Estimated by a model fitted to DFT

crystal, functional, remark, result
cubic YSb(100) on a tetragonal RbN3(001) substrate, ML-r²SCAN+rVV10, this method failed a lab check: work of separation, work of separation per unit area 0.7 J m-2
orthorhombic V3B4(112) on a cubic PbS(100) substrate, ML-r²SCAN+rVV10, this method failed a lab check: work of separation, work of separation per unit area 1.43 J m-2
hexagonal MoC(10-10) on an orthorhombic PtGe(001) substrate, ML-r²SCAN+rVV10, -, work of separation per unit area 2.7 J m-2
TiSi2(010) [Cmcm] on a tetragonal YSi2(001) substrate, ML-r²SCAN+rVV10, -, work of separation per unit area 2.68 J m-2
α-Tl(10-11) on a cubic GeTe(110) substrate, ML-r²SCAN+rVV10, this method failed a lab check: work of separation, work of separation per unit area 0.63 J m-2
P63/mmc MnSb(10-10) on Pbca PdS2(001), ML-r²SCAN+rVV10, this method failed a lab check: work of separation, work of separation per unit area 0.37 J m-2
cubic Ti2C(111) on a rhombohedral Bi(0001) substrate, ML-r²SCAN+rVV10, -, work of separation per unit area 1.85 J m-2
Fm-3m AcH2(111) on P63/mmc Ti2AlC(0001), ML-r²SCAN+rVV10, -, work of separation per unit area 2.2 J m-2
P6/mmm NbAu2(10-11) on P63mc GaN(0001)B, ML-r²SCAN+rVV10, this method failed a lab check: work of separation, work of separation per unit area 2.33 J m-2
Pb(001) bonded to fluorite-type CdF2(110), ML-r²SCAN+rVV10, this method failed a lab check: a work of adhesion's change between two substrates, interface separation energy 0.65 J m-2
NaCl-type ThP(100) on an orthorhombic Cu3Ge(001) substrate, ML-r²SCAN+rVV10, -, work of separation per unit area 2.16 J m-2
mullite-type Bi2Al4O9(001) on a cubic AlAs(100) substrate, ML-r²SCAN+rVV10, -, work of separation per unit area 1.51 J m-2
orthorhombic PtSi(100) on a cubic MgAu(111) substrate, ML-r²SCAN+rVV10, -, work of separation per unit area 2.36 J m-2
cubic Mo3Si(100) on a B1 HoS(100) substrate, ML-r²SCAN+rVV10, -, work of separation per unit area 2.07 J m-2
Cu3Au-type HfIr3(111) on a trigonal Sc2C(0001) substrate, ML-r²SCAN+rVV10, -, work of separation per unit area 4.28 J m-2
trigonal Ti3O(10-10) on a cubic BAs(110) substrate, ML-r²SCAN+rVV10, this method failed a lab check: work of separation, work of separation per unit area 2.66 J m-2
P63/mcm Zr5Ge3(0001) on I4/mmm In(001), ML-r²SCAN+rVV10, -, work of separation per unit area 2.36 J m-2
WC-type ZrTe(10-10) on a stannite-type Cu2CdGeTe4(001) substrate, ML-r²SCAN+rVV10, this method failed a lab check: work of separation, work of separation per unit area 0.36 J m-2
monoclinic Ni3Sn4(001) on a face-centered cubic Pt(100) substrate, ML-r²SCAN+rVV10, -, work of separation per unit area 4.18 J m-2
Y(0001) bonded to β-NaFeO2-type MgSiN2(100), ML-r²SCAN+rVV10, this method failed its lab check, interface separation energy 2.47 J m-2
P3121 GeO2(10-11) on P42/mnm MgF2(100), ML-r²SCAN+rVV10, -, work of separation per unit area 1.23 J m-2
Pnma SrNbO3(010) on I4/mmm K2MgH4(001), ML-r²SCAN+rVV10, this method failed a lab check: work of separation, work of separation per unit area 1.79 J m-2
cubic NiAl(110) on an orthorhombic Sr2PdO3(001) substrate, ML-r²SCAN+rVV10, this method failed a lab check: work of separation, work of separation per unit area 1.4 J m-2
cubic Ir(111) on a cubic CoSi(111) substrate, ML-r²SCAN+rVV10, -, work of separation per unit area 4.41 J m-2
P6/mmm NbAu2(10-10) on P-3m1 SrMg2N2(0001), ML-r²SCAN+rVV10, this method failed a lab check: work of separation, work of separation per unit area 2.7 J m-2
hexagonal LaSeF(10-10) on an orthorhombic Li2PdO2(011) substrate, ML-r²SCAN+rVV10, -, work of separation per unit area 0.37 J m-2
tetragonal Co2B(101) on an orthorhombic RbO(001) substrate, ML-r²SCAN+rVV10, this method failed a lab check: work of separation, work of separation per unit area 0.44 J m-2
orthorhombic Nb2C(201) on a B32 LiGa(100) substrate, ML-r²SCAN+rVV10, -, work of separation per unit area 2.96 J m-2
cubic GaAs(110) on a tetragonal Pb2ZrTiO6(110) [perovskite (100)] substrate, ML-r²SCAN+rVV10, -, work of separation per unit area 0.66 J m-2
hexagonal NbN(10-10) on an orthorhombic PtGe2(010) substrate, ML-r²SCAN+rVV10, -, work of separation per unit area 1.8 J m-2
B1 NdTe(100) on a cubic NiMnSb(110) substrate, ML-r²SCAN+rVV10, -, work of separation per unit area 1.31 J m-2
tetragonal VNi3(001) on a cubic RuS2(100) substrate, ML-r²SCAN+rVV10, this method failed a lab check: work of separation, work of separation per unit area 3.41 J m-2